Calculated results with some random noise added

approximate HSE06 run on diamond cubic Si, S occupying one Si site as a nearest neighbour of interstitial Cl finished: fixed-charge binding energy (q = +1) = 2.75 eV
approximate HSE06 run on alpha-Al2O3 in R-3c, Ca_Al-Zn_Al complex (remark: the host may rearrange around Ca_Al–Zn_Al(+2)) finished: binding energy of the complex formed via Ca_Al(+1) + Zn_Al(+1) → Ca_Al–Zn_Al(+2) = 0.77 eV
approximate HSE06 run on α-quartz SiO2, nearest-neighbor pair of an extra, interstitial O atom and P replacing a Si atom finished: binding energy associated with P_Si(+1) + O_i(0) → P_Si–O_i(+1) = -0.1 eV
approximate HSE06 run on w-AlN, first-neighbour pair formed by Be at a site normally held by Al and Y occupying one Al site finished: fixed-charge binding energy (q = 0) = 0.37 eV
approximate r2SCAN run on diamond, Ga(C) diffusing via V(C) carrying total charge -2, unpaired electrons: 1 (remark: r2SCAN's barrier changed by -0.39 eV from the smaller supercell to the larger, so it may not be converged in the cell's size) finished: long-range migration barrier (in all three dimensions) = 8.14 eV
approximate HSE06 run on rutile GeO2, As on the Ge sublattice directly beside a single H interstitial finished: defect-pair binding energy for As_Ge(-1) + H_i(+1) → As_Ge–H_i(0) = 0.83 eV
approximate HSE06 run on HfZrO4 in Pc, Al on Hf's site next to Y on Hf's site, an ordered alloy (remark: the host may rearrange around Al_Hf–Y_Hf(0)) finished: 0/-2 thermodynamic level (from VBM) = 2.41 eV
approximate HSE06 run on bulk hexagonal BN, B on N's site next to O on N's site finished: complex binding energy, B_N(0) + O_N(+1) → B_N–O_N(+1) = 0.13 eV
approximate HSE06 run on α-GaN, zinc on the gallium site beside a boron atom occupying a gallium site finished: binding energy for E_F pinned at the conduction band's bottom = 0.48 eV
approximate HSE06 run on monoclinic HfO2 in P21/c, interstitial N next to interstitial N (remark: N_i–N_i(+6) may not be converged) finished: +6/+4 transition level relative to the CBM (downward) = 5.58 eV
approximate r2SCAN run on Si3N4 in P63/m, Pt migration by the interstitial mechanism, β-phase, charge 0 finished: migration enthalpy (along [0 0 1]) = 0.78 eV
approximate HSE06 run on zinc-blende GaAs, Be at a site normally held by Ga directly beside a single Ga atom replacing As finished: transition level above valence band (-1/-2) = 1.26 eV
approximate HSE06 run on 4H-SiC, O interstitial in the first coordination shell of Ge on the Si sublattice finished: 0/-2 thermodynamic level (from VBM) = 2.31 eV
approximate r2SCAN run on Si2N2O in Cmc21, interstitially diffusing Cr [+2], orthorhombic, unpaired electrons: 4 finished: diffusion barrier (along [0 0 1]) = 0.06 eV
approximate HSE06 run on ZrO2 in P21/c, -3 state of the N interstitial, monoclinic (remark: The r2SCAN search in 96 sites also met a path whose top is at only about 1.2 eV) finished: migration barrier (within the (1 0 0) plane) = 2.32 eV
approximate HSE06 run on SnO, N_O–V_O pair in the -1 charge state, tetragonal (remark: In r2SCAN, at the highest saddle, a mostly filled level lies 0.15 eV above the host's conduction edge, so with that method's gap the defect may not hold this charge there) finished: migration energy (within the (0 0 1) plane) = 1.63 eV
approximate r2SCAN run on In2O3 in Ia-3, vacancy-mediated Be diffusion, bixbyite, on In's site, paired with a vacancy of In, charge -4 (remark: The guest and the vacancy have formal charges of one sign, so they may repel, and be kept together only by the definition) finished: migration barrier (in all three dimensions) = 2.17 eV
approximate HSE06 run on zinc-blende SiGe, phosphorus substituting for silicon paired with a vacant germanium site, an ordered alloy (remark: P_Si–v_Ge(0) can rearrange into a lower defect; P_Si(+1) can rearrange into a lower defect; v_Ge(-1) can rearrange into a lower defect) finished: binding energy of the 0 complex = 1.23 eV
approximate r2SCAN run on La2O3 in P-3m1, interstitial Br carrying total charge -1, hexagonal finished: kinetic barrier to long-range diffusion (within the (0 0 1) plane) = 1.17 eV
approximate r2SCAN run on Ge in Fd-3m, P_Ge bound to a nearest-neighbour Ge vacancy, q = -2, diamond-cubic, unpaired electrons: 1 (remark: At the lowest form or the saddle a carrier is only weakly bound, and spreads over much of the supercell) finished: rate-limiting migration barrier (in all three dimensions) = 0.81 eV
approximate HSE06 run on zinc-blende InP, C occupying one P site adjacent to C on the P sublattice (remark: the host may rearrange around C_P–C_P(0)) finished: binding energy, neutral complex from neutral partners = 1.42 eV
approximate HSE06 run on ZnTe in F-43m, Mn(i) with charge +2, zinc-blende, unpaired electrons: 5 finished: kinetic barrier to long-range diffusion (in all three dimensions) = 0.54 eV
approximate HSE06 run on molybdenite (MoS2) in P63/mmc, nearest-neighbour pair of a vacancy left by a missing Mo atom and the Mo monovacancy (remark: v_Mo–v_Mo can rearrange into a lower defect) finished: binding energy in the neutral charge state = 2.72 eV
approximate HSE06 run on zinc-blende ZnS, Na-on-Zn substitution with Al at a site normally held by Zn as its nearest neighbour finished: neutral complex dissociation energy = 3.78 eV